Approximate values: calculated results with some random noise added.

We consider the Al-As pair (AlSi–AsSi) in 4H-silicon carbide, for which the approximate HSE complex binding energy (neutral pair from neutral constituents, > 0 is attractive) is about 3.76 eV.
The approximate HSE functional places the complex binding energy (neutral pair from neutral constituents, > 0 is attractive) for the Si-H pair (Si_Sc–Hᵢ) in C-type scandia at about 3.31 eV.
The approximate HSE value of the complex binding energy (neutral pair from neutral constituents, > 0 is attractive) for Na on Ca's site next to Y on Ca's site in CaF2 (Fm-3m) is 8.51 eV.
Modelling the C-In pair (CAs–InGa) in zincblende gallium(III) arsenide with approximate HSE, one finds that the complex binding energy (neutral pair from neutral constituents, > 0 is attractive) is about 0.2 eV.
Our approximate HSE estimate of the complex binding energy (neutral pair from neutral constituents, > 0 is attractive) for the Sn-vacancy pair (SnGa–VIn) in InGaZnO₄ (IGZO) (P2/m, monoclinic, ordered alloy) (remark: Sn_Ga–v_In(0) can rearrange into a lower defect; Sn_Ga–v_In can rearrange into a lower defect; the host may rearrange around v_In(0)) is 1.8 eV.
Approximate HSE complex binding energy (neutral pair from neutral constituents, > 0 is attractive) for the F-Zn pair (FN–ZnGa) in wurtzite gallium(III) nitride: about 3.2 eV.
At the approximate HSE level, the complex binding energy (neutral pair from neutral constituents, > 0 is attractive) for the Cu-Li pair (CuZn–LiZn) in wurtzite zinc(II) oxide (P6₃mc, hexagonal) (remark: a level of Li_Zn(0) may be missing; Li_Zn probably holds its hole too weakly here) is about 0.76 eV.
